Formula	Method	Remark	Electron barrier from the first layer into the second [eV]
Ga0.875In0.125As/Al0.875In0.125As interface, (110) orientation, at the in-plane lattice constant of AlAs0.99Sb0.01	ML-HSE06 + spin-orbit coupling	this method failed a lab check	0.27
Si0.75Ge0.15625Sn0.09375/Ge0.9375Si0.0625 interface, (110) orientation, at the in-plane lattice constant of Ge	ML-HSE06 + spin-orbit coupling	this method failed a lab check	0.23
GaAs0.625Sb0.375/In0.125Al0.875As0.0625Sb0.9375 on InP(001)	ML-HSE06 + spin-orbit coupling	this method failed a lab check	0.46
Ga0.4375Al0.5625Sb/In0.25Ga0.75As0.0625Sb0.9375 interface, (001) orientation, at the in-plane lattice constant of GaSb	ML-HSE06 + spin-orbit coupling	this method failed a lab check	-0.60
In0.375Ga0.625As0.8125Sb0.1875/In0.8125Al0.1875As0.75P0.25 interface, (001) orientation, at the in-plane lattice constant of In0.375Al0.625As	ML-HSE06 + spin-orbit coupling	this method failed a lab check	0.11
Ga0.875Al0.125P/In0.5Al0.375Ga0.125As0.9375P0.0625 interface, (001) orientation, at the in-plane lattice constant of GaP0.9375Sb0.0625	ML-HSE06 + spin-orbit coupling	this method failed a lab check	-0.27
Hg0.5625Cd0.3125Mg0.125S0.375Se0.625/Si0.0625Ge0.90625Sn0.03125 interface, (110) orientation, at the in-plane lattice constant of Si0.75Ge0.25	ML-HSE06 + spin-orbit coupling	this method failed a lab check	0.81
Ga0.5625Al0.4375Sb/InSb0.25As0.75 interface, (110) orientation, at the in-plane lattice constant of ZnTe	ML-HSE06 + spin-orbit coupling	this method failed a lab check	-1.14
Cd0.75Zn0.25Se/MgTe0.25Se0.75 interface, (001) orientation, at the in-plane lattice constant of Zn0.25Cd0.75Se	ML-HSE06 + spin-orbit coupling	this method failed a lab check	1.16
Ga0.6875In0.3125As/Si interface, (001) orientation, at the in-plane lattice constant of Ge	ML-HSE06 + spin-orbit coupling	this method failed a lab check	-0.40
Ge0.84375Si0.15625/Ge interface, (001) orientation, at the in-plane lattice constant of Si	ML-HSE06 + spin-orbit coupling	this method failed a lab check	0.08
ZnTe0.125Se0.875/GaAs interface, (001) orientation, at the in-plane lattice constant of InP	ML-HSE06 + spin-orbit coupling	this method failed a lab check	-0.36
In0.5Al0.3125Ga0.1875As/Ga0.5625In0.4375As interface, (110) orientation, at the in-plane lattice constant of InP	ML-HSE06 + spin-orbit coupling	this method failed a lab check	-0.31
Al0.25In0.75As/In0.125Ga0.875As0.875P0.125 interface, (001) orientation, at the in-plane lattice constant of GaSb	ML-HSE06 + spin-orbit coupling	this method failed a lab check	-0.11
Si0.15625Ge0.71875Sn0.125/Al0.75In0.25As interface, (001) orientation, at the in-plane lattice constant of Si0.25Ge0.75	ML-HSE06 + spin-orbit coupling	this method failed a lab check	0.09
Ga0.75In0.25P/AlP0.9375As0.0625 interface, (110) orientation, at the in-plane lattice constant of GaP	ML-HSE06 + spin-orbit coupling	this method failed a lab check	-0.37
InP0.8125As0.1875/Ga0.5In0.5As interface, (110) orientation, at the in-plane lattice constant of InP	ML-HSE06 + spin-orbit coupling	this method failed a lab check	-0.23
InAs/In0.4375Al0.5625As0.375P0.625 interface, (110) orientation, at the in-plane lattice constant of Ge	ML-HSE06 + spin-orbit coupling	this method failed a lab check	0.72
GaAs/Mg0.375Cd0.625S interface, (001) orientation, at the in-plane lattice constant of GaAs	ML-HSE06 + spin-orbit coupling	this method failed a lab check	-0.23
Ge0.96875Si0.03125/Sn0.03125Ge0.96875 interface, (110) orientation, at the in-plane lattice constant of Si0.75Ge0.25	ML-HSE06 + spin-orbit coupling	this method failed a lab check	-0.09
In0.1875Mg0.8125/Ge0.8125Si0.1875 interface, (001) orientation, at the in-plane lattice constant of Si0.90625Ge0.09375	ML-HSE06 + spin-orbit coupling	this method failed a lab check	0.08
CdS0.4375Se0.5625/In0.0625Ga0.9375As0.3125Sb0.6875 on InP(110)	ML-HSE06 + spin-orbit coupling	this method failed a lab check	0.57
Al0.375In0.625P/Zn0.625Cd0.3125Mg0.0625Se interface, (110) orientation, at the in-plane lattice constant of In0.5Ga0.5P	ML-HSE06 + spin-orbit coupling	this method failed a lab check	-0.41
Ga0.6875Al0.3125As/Ga0.125In0.875P interface, (001) orientation, at the in-plane lattice constant of AlAs0.5625Sb0.4375	ML-HSE06 + spin-orbit coupling	this method failed a lab check	-0.17